Estimates, from a fitted model

For each compound: ML-estimated fundamental gap [eV]; ML-estimated bulk modulus [GPa]; ML-estimated enthalpy of formation from the elements [eV/at.]
KPr2CuS4: 1.9 53 -1.86
AsLiSe3Sr: 1.9 31.5 -1.17
Na0.85K0.15F: 10.7 44.5 -2.98
Rb3Sm(VO4)2: 3.6 46.4 -2.72
RbAs0.1Sb0.9Se2: 1.5 16.6 -0.72
C2CaHgN4: 3.4 65 -0.23
IPr3Se8Si2: 2.2 44.3 -1.45
RbSe2V: 0.8 34.4 -1.10
Br2CoO3RbZn2: 3.7 28.7 -1.53
Lu2Te4Zn: 1.0 40.9 -1.21
AgIn3P2Te2: 0.73 49.6 -0.30
Mn0.32Co0.68Sb2O4: 2.3 52 -1.51
K2Li0.75Cs0.25BiCl6: 3.3 18.6 -1.72
Cs2MgS8Sn3: 2.6 22.6 -0.97
AgO7S2Ta: 3.6 39.0 -1.70
Tl4Hg0.7Zn0.3I6: 2.5 14.7 -0.58